formula	symmetry	system	functional	remark	result
Sc$_{2}$GeSe$_{4}$	Fd-3m, no. 227	Mg$_\text{Sc}$ defect, in the growth limit that most favours this defect	ML-r2SCAN+rVV10 with HSE06 band edges	further charges may be stable	formation energy with the Fermi level at midgap -0.32 eV
ZnCaBaP$_{2}$	Cmc2$_{1}$, no. 36	Zn$_\text{Ca}$ defect, in the growth limit that most favours this defect	ML-r2SCAN+rVV10 with HSE06 band edges	further charges may be stable	formation energy with the Fermi level at midgap 1.11 eV
antimony oxysulfide	P-1, no. 2	N$_\text{S}$ defect, in the growth limit that most favours this defect	ML-r2SCAN+rVV10 with HSE06 band edges	further charges may be stable	formation energy with the Fermi level at midgap 2.45 eV
Ga$_{2}$Sr$_{3}$P$_{4}$	C2/c, no. 15	Ga$_\text{Sr}$ defect, in the growth limit that most favours this defect	ML-r2SCAN with HSE06 band edges	further charges may be stable	formation energy with the Fermi level at midgap 1.61 eV
CdBe2Se3	Fdd2	P on Se's site	an ML model of the study of a defect (r2SCAN, against HSE06's band edges, with one trapped carrier's self-interaction removed)	further charges may be stable	defect formation energy for a midgap Fermi level, minimized over the allowed atomic chemical potentials 0.35 eV
Zn$_{4}$NiTe$_{4}$S	Imm2, no. 44	Cu$_\text{Ni}$ defect	an ML model of the study of a defect (r2SCAN, against HSE06's band edges, with one trapped carrier's self-interaction removed)	further charges may be stable	defect formation energy for a midgap Fermi level, minimized over the allowed atomic chemical potentials 0.18 eV
MgP$_{2}$	Pna2$_{1}$, no. 33	N$_\text{P}$ defect	an ML model of the study of a defect (r2SCAN, against HSE06's band edges)	further charges may be stable	defect formation energy for a midgap Fermi level, minimized over the allowed atomic chemical potentials 1.62 eV
CdCu$_{2}$GeSe$_{3}$S	Cm, no. 8	Fe$_\text{Cu}$ defect, in the growth limit that most favours this defect	ML-r2SCAN with HSE06 band edges	further charges may be stable	formation energy with the Fermi level at midgap 0.52 eV
Cd$_{2}$Ge$_{2}$AsP$_{3}$	C2, no. 5	Cl$_\text{i}$ defect	an ML model of the study of a defect (r2SCAN, against HSE06's band edges)	further charges may be stable	defect formation energy for a midgap Fermi level, minimized over the allowed atomic chemical potentials 3.13 eV
Cu$_{2}$VNa$_{6}$SCl$_{9}$	P2$_{1}$/m, no. 11	Mg$_\text{i}$ defect	an ML model of the study of a defect (r2SCAN+rVV10, against HSE06's band edges)	further charges may be stable	defect formation energy for a midgap Fermi level, minimized over the allowed atomic chemical potentials 2.55 eV
magnesium boronitride	P4/mmm, no. 123	Be$_\text{B}$ defect, in the growth limit that most favours this defect	ML-r2SCAN with HSE06 band edges	further charges may be stable	formation energy with the Fermi level at midgap 0.31 eV
titanium orthosilicate	F-43m, no. 216	Co$_\text{O}$ defect, in the growth limit that most favours this defect	ML-r2SCAN with HSE06 band edges	further charges may be stable	formation energy with the Fermi level at midgap 3.01 eV
Ge$_{4}$SeS$_{3}$	P-1, no. 2	Mn$_\text{Ge}$ defect	an ML model of the study of a defect (r2SCAN+rVV10, against HSE06's band edges)	further charges may be stable	defect formation energy for a midgap Fermi level, minimized over the allowed atomic chemical potentials 0.58 eV
Hf3GeO8	I-42m	interstitial H	an ML model of the study of a defect (r2SCAN, against HSE06's band edges)	further charges may be stable	defect formation energy for a midgap Fermi level, minimized over the allowed atomic chemical potentials 1.46 eV
Sc$_{2}$OSe$_{2}$	P2$_{1}$/c, no. 14	Zr$_\text{Sc}$ defect	an ML model of the study of a defect (r2SCAN, against HSE06's band edges)	further charges may be stable	defect formation energy for a midgap Fermi level, minimized over the allowed atomic chemical potentials -0.01 eV
germanium diphosphide	Pbam, no. 55	Si$_\text{P}$ defect, in the growth limit that most favours this defect	ML-r2SCAN+rVV10 with HSE06 band edges	further charges may be stable	formation energy with the Fermi level at midgap 1.33 eV
SnSe2	P21/c	Sn vacancy, in the growth that favours it most	ML-r2SCAN+rVV10 with HSE06 band edges	further charges may be stable	formation energy with the Fermi level at midgap 1.34 eV
Cu3PS4	Pmn21	Zn on Cu's site	an ML model of the study of a defect (r2SCAN, against HSE06's band edges)	further charges may be stable	defect formation energy for a midgap Fermi level, minimized over the allowed atomic chemical potentials 1.15 eV
magnesium telluride	P6$_{3}$/mmc, no. 194	Sb$_\text{Te}$ defect	an ML model of the study of a defect (r2SCAN+rVV10, against HSE06's band edges)	further charges may be stable	defect formation energy for a midgap Fermi level, minimized over the allowed atomic chemical potentials 0.71 eV
Zr$_{2}$Ba$_{5}$O$_{9}$	P321, no. 150	V$_\text{Zr}$ defect, in the growth limit that most favours this defect	ML-r2SCAN with HSE06 band edges	further charges may be stable	formation energy with the Fermi level at midgap 1.83 eV
W$_{2}$BaTeO$_{9}$	P2$_{1}$, no. 4	Ta$_\text{W}$ defect, in the growth limit that most favours this defect	ML-r2SCAN with HSE06 band edges	further charges may be stable	formation energy with the Fermi level at midgap 0.52 eV
LaAlGeO5	C2/c	Be on Al's site, in the growth that favours it most	ML-r2SCAN with HSE06 band edges	further charges may be stable	formation energy with the Fermi level at midgap 0.59 eV
Y2TiO5	Pnma	interstitial H	an ML model of the study of a defect (r2SCAN, against HSE06's band edges)	further charges may be stable	defect formation energy for a midgap Fermi level, minimized over the allowed atomic chemical potentials 0.64 eV
SnCdSbP	Cc, no. 9	Cu$_\text{Cd}$ defect	an ML model of the study of a defect (r2SCAN+rVV10, against HSE06's band edges)	further charges may be stable	defect formation energy for a midgap Fermi level, minimized over the allowed atomic chemical potentials 0.74 eV
Sc3TlGaPO9	C2	interstitial H	an ML model of the study of a defect (r2SCAN, against HSE06's band edges)	further charges may be stable	defect formation energy for a midgap Fermi level, minimized over the allowed atomic chemical potentials 0.88 eV
magnesium metaniobate	P4$_{2}$/mnm, no. 136	Al$_\text{Mg}$ defect, in the growth limit that most favours this defect	ML-r2SCAN with HSE06 band edges	further charges may be stable	formation energy with the Fermi level at midgap -1.10 eV
NbCu$_{3}$Se$_{2}$S$_{2}$	Cmm2, no. 35	Cl$_\text{S}$ defect, in the growth limit that most favours this defect	ML-r2SCAN with HSE06 band edges	further charges may be stable	formation energy with the Fermi level at midgap 1.34 eV
ZrCdCu$_{2}$SeS$_{3}$	Cm, no. 8	Ni$_\text{Zr}$ defect, in the growth limit that most favours this defect	ML-r2SCAN+rVV10 with HSE06 band edges	further charges may be stable	formation energy with the Fermi level at midgap 1.18 eV
zinc metagermanate	R-3, no. 148	Li$_\text{i}$ defect	an ML model of the study of a defect (r2SCAN, against HSE06's band edges)	further charges may be stable	defect formation energy for a midgap Fermi level, minimized over the allowed atomic chemical potentials 0.18 eV
HfGe$_{15}$Te$_{8}$Se$_{8}$	C2, no. 5	Ag$_\text{i}$ defect	an ML model of the study of a defect (r2SCAN, against HSE06's band edges)	further charges may be stable	defect formation energy for a midgap Fermi level, minimized over the allowed atomic chemical potentials 1.11 eV
elemental silicon	Fd-3m, no. 227	H$_\text{i}$ defect, in the growth limit that most favours this defect	ML-r2SCAN with HSE06 band edges	further charges may be stable	formation energy with the Fermi level at midgap 2.14 eV